Estimates, from a fitted model

For each compound: ML-estimated static dielectric constant ε_s; ML-estimated volume per atom [Å³/atom]
DyMnI3 8.6 35.8
Ca4AlCo3O10 13.1 11.82
Sr2YbNbS6 (P21/c) 24.8 23.0
NdH3(GeO2)3 11.1 13.67
YSc3S6 19.7 20.8
ZnV2P2O11 9.7 11.84
Tl3AsO3 17.1 20.4
Cs3Sr2I7 6.3 49.5
Te0.4W0.6O2 21.8 14.78
Rb2HOF (P21/m) 7.6 19.14
Ca3In2Ge3O12 10.1 12.41
LiTmGeO4 9.7 12.05
NbO4 10.9 14.78
LiNiF3 6.8 10.00
TiV2PbP2O11 18.3 12.28
NaCeCuS3 14.1 21.6
AlGaSe3 (Pnma) 9.5 25.0
Dy6SiO11 14.2 13.57
Ca3CdO4 13.0 13.59
Sm2Y2MnCoTe9 20.7 28.8
MoSe2O9 9.0 14.57
SmScS3 (Pnma) 21.5 21.5
LaBrO4 (P3121) 10.7 15.79
Pr2NiPdO6 17.2 12.01
Sr3ZrGe2Se9 18.0 26.8
SrSbO2F 12.6 16.54
ytterbium(III) hydride 13.6 9.41
CsTbTa2O7 44.5 15.16
KSr4B3S9 9.4 23.7
TlAl3O5 10.8 13.66
LaMn0.96Pd0.04O3.15 18.8 11.98
La2GdNbV2O12 15.0 13.86